Estimated by a model fitted to DFT

| Compound | Functional | Remark | W_sep [J/m²] |
|---|---|---|---|
| Pm-3m KZnF3(100) with a Fm-3m Co(111) overlayer | estimated r2SCAN+rVV10 | this method failed a lab check: work of separation | 1 |
| F-43m BP(110) with a Fm-3m NdTe(100) overlayer | estimated r2SCAN+rVV10 | this method failed a lab check: work of separation | 1.3 |
| P-421c Pd4Se(100) with a P63/mmc Ti(10-11) overlayer | estimated r2SCAN+rVV10 | - | 5.3 |
| I-4 ZnGa2Se4(100) with an I41md TaAs(001) overlayer | estimated r2SCAN+rVV10 | this method failed a lab check: work of separation | 1.2 |
| Fm-3m NdSb(100) with a Pm-3m TiIr3(111) overlayer | estimated r2SCAN+rVV10 | - | 2.7 |
| Pmmn Cu3Al(100) on Pmmn Ag3Sn(100) | estimated r2SCAN+rVV10 | - | 2.2 |
| P63/mmc Ti(10-11) on Pm-3m RuAl(100) | estimated r2SCAN+rVV10 | - | 7.2 |
| P4/mbm RbAlF4(100) with a P63/mmc Re(0001) overlayer | estimated r2SCAN+rVV10 | this method failed a lab check: work of separation | 0.4 |